Surrogate-model predictions

With estimated HSE, we obtain for a defect pair of a zinc-on-aluminum substitution and a vanadium interstitial defect in theta-Al2O3 a binding energy (positive if they attract) (Zn_Al(0) + vanadium_i(+2) → Zn_Al–vanadium_i(+2)) of 0.83 eV.
Calculations on the carbon–nickel complex (C_i–Ni_i) in HfO2 in Pca21 with ML-predicted HSE yield a binding energy (positive if they attract) (Fermi level at the conduction band's bottom) of 0.46 eV.
Calculations on Sn on Si's site next to interstitial Be in 4H-SiC in P63mc with ML-estimated HSE yield a binding energy (positive if they attract) (Fermi level at the conduction band's bottom) of 0.19 eV.
With surrogate HSE, we obtain for the oxygen–platinum complex (O_Si–Pt_Si) in Si a binding energy (positive if they attract) (O_Si(+1) + Pt_Si(+1) → O_Si–Pt_Si(+2)) of 1.54 eV.
Calculations on a defect pair of an antimony-on-silicon substitution and a vanadium interstitial defect in beta-N4Si3 in P63/m with ML-predicted HSE yield a binding energy (positive if they attract) (Sb_Si(-1) + vanadium_i(+1) → Sb_Si–vanadium_i(0)) of 1.85 eV.
With surrogate HSE, we obtain for the lithium–nitrogen complex (Li_Al–N_Al) in AlN a binding energy (positive if they attract) (Fermi level at the valence band's top) of 0.94 eV.
With ML-predicted HSE, we obtain for the chlorine–lithium complex (Cl_N–Li_i) in GaN a binding energy (positive if they attract) (Cl_N(+2) + Li_i(+1) → Cl_N–Li_i(+3)) of -0.85 eV.
With ML-HSE, we obtain for the magnesium–manganese complex (Mg_Ga–Mn_i) in β-Ga2O3 in C2/m a binding energy (positive if they attract) (between neutral defects) of 3.45 eV.
With estimated HSE, we obtain for Ga on Hf's site next to Ge on Hf's site in HfZrO4 in Pc (an ordered alloy) a binding energy (positive if they attract) (Ga_Hf(0) + Ge_Hf(0) → Ga_Hf–Ge_Hf(0)) of 0.41 eV.
With ML-estimated HSE, we obtain for the aluminum–lanthanum complex (Al_In–La_In) in bixbyite In2O3 a binding energy (positive if they attract) (Al_In(+1) + La_In(0) → Al_In–La_In(+1)) of 0.37 eV.
Calculations on the iron–selenium complex (Fe_Ga–Se_As) in AsGa with ML-HSE yield a binding energy (positive if they attract) (between neutral defects) of 1.47 eV.
Calculations on the hafnium–magnesium complex (Hf_Ge–Mg_Ge) in rutile GeO2 in P42/mnm with estimated HSE yield a binding energy (positive if they attract) (between neutral defects) of 0.39 eV.
Calculations on the beryllium–copper complex (Be_C–Cu_C) in diamond (C) with ML-HSE yield a binding energy (positive if they attract) (Be_C(0) + Cu_C(+1) → Be_C–Cu_C(+1)) of 5.49 eV.
Calculations on S on O's site next to Sn on Zr's site in monoclinic ZrO2 in P21/c with ML-estimated HSE yield a binding energy (positive if they attract) (Fermi level at the host's own trapped hole's level) of 0.16 eV.
Calculations on the hydrogen–nitrogen complex (H_i–N_i) in low quartz (O2Si) with surrogate HSE yield a binding energy (positive if they attract) (Fermi level at the valence band's top) of -1.58 eV.
Calculations on the niobium–fluorine complex (Nb_Mg–F_i) in MgO with ML-predicted HSE yield a binding energy (positive if they attract) (Fermi level at the valence band's top) of -0.3 eV.
With ML-HSE, we obtain for the indium–lithium complex (In_Ge–Li_Ge) in Ge a binding energy (positive if they attract) (In_Ge(-1) + Li_Ge(-1) + h⁺ → In_Ge–Li_Ge(-1)) of 0.78 eV.
With ML-HSE, we obtain for the manganese–nitrogen complex (Mn_i–N_i) in 2H-MoS2 a binding energy (positive if they attract) (Mn_i(+2) + N_i(0) → Mn_i–N_i(+2)) of 0.96 eV.
With ML-estimated HSE, we obtain for the silicon–oxygen complex (Si_Ga–O_i) in GaP a binding energy (positive if they attract) (Si_Ga(+1) + O_i(0) → Si_Ga–O_i(+1)) of 0.32 eV.
Calculations on the iron–oxygen complex (Fe_Zn–O_i) in GaInO4Zn in P2/m (ordered alloy phase) with ML-estimated HSE yield a binding energy (positive if they attract) (Fe_Zn(0) + O_i(0) + e⁻ → Fe_Zn–O_i(-1)) of 0.84 eV.
Calculations on O on Ge's site next to interstitial O in zinc-blende SiGe in F-43m (an ordered alloy) with ML-HSE yield a binding energy (positive if they attract) (O_Ge(+1) + O_i(0) → O_Ge–O_i(+1)) of 1.1 eV.
With ML-HSE, we obtain for the magnesium–strontium complex (Mg_Ti–Sr_Ti) in rutile (O2Ti) a binding energy (positive if they attract) (Mg_Ti(0) + Sr_Ti(0) → Mg_Ti–Sr_Ti(0)) of 0.76 eV.